Surrogate-model predictions

Within ML-predicted r2SCAN+rVV10, a SiC (111)B [F-43m]/trigonal ZrS2 (0001) stack is found to have a separation work of 0.7 J/m^2.
Within ML-predicted r2SCAN+rVV10, P4/mmm CuAu(101) on I4/mmm In(001) is found to have a separation work of 1.84 J/m^2.